{"formula": "WSi2(001)/HfSiO4(110) stack, fit 2", "xc": "ML-r2SCAN+rVV10 with HSE06 band edges", "remark": "this method failed a lab check", "hole Schottky barrier [eV]": 5.28}
{"formula": "NbP(101)/SrSiO3(10-1) stack", "xc": "ML-r2SCAN+rVV10 with HSE06 band edges", "remark": "this method failed a lab check", "hole Schottky barrier [eV]": 4.70}
{"formula": "CuAl(001)/ScNiSb(100) stack", "xc": "ML-r2SCAN+rVV10 with HSE06 band edges", "remark": "this method failed a lab check", "hole Schottky barrier [eV]": 0.16}
{"formula": "Ti5Si4(001)/cubic LaAlO3(110) stack", "xc": "ML-r2SCAN+rVV10 with HSE06 band edges", "remark": "this method failed a lab check", "hole Schottky barrier [eV]": 4.16}
{"formula": "Al(110)/Dy2O3(110) stack", "xc": "ML-r2SCAN+rVV10 with HSE06 band edges", "remark": "this method failed a lab check; 4f levels left out", "hole Schottky barrier [eV]": 4.45}
{"formula": "LuMg(100)/ZrCoBi(100) stack", "xc": "ML-r2SCAN+rVV10 with HSE06 band edges", "remark": "this method failed a lab check", "hole Schottky barrier [eV]": 0.88}
{"formula": "Ni2Si(101)/La2O2S(0001) stack, fit 2", "xc": "ML-r2SCAN+rVV10 with HSE06 band edges", "remark": "this method failed a lab check", "hole Schottky barrier [eV]": 2.63}
{"formula": "TbZn(110)/Gd2Ti2O7(110) stack", "xc": "ML-r2SCAN+rVV10 with HSE06 band edges", "remark": "this method failed a lab check; 4f levels left out", "hole Schottky barrier [eV]": 3.97}
{"formula": "Au(110)/Ca2Ge(100) stack", "xc": "ML-r2SCAN+rVV10 with HSE06 band edges", "remark": "this method failed a lab check", "hole Schottky barrier [eV]": 0.11}
{"formula": "PdCoO2(0001)/InGaO3(11-20) stack", "xc": "ML-r2SCAN+rVV10 with HSE06 band edges", "remark": "this method failed a lab check", "hole Schottky barrier [eV]": 2.84}
{"formula": "LaTe(100)/SiB3(100) stack", "xc": "ML-r2SCAN+rVV10 with HSE06 band edges", "remark": "this method failed a lab check", "hole Schottky barrier [eV]": 1.31}
{"formula": "Cmcm TiSi2(010) on F-43m GaSb(110)", "xc": "ML-r2SCAN+rVV10 with HSE06 band edges", "remark": "this method failed a lab check", "hole Schottky barrier [eV]": 0.09}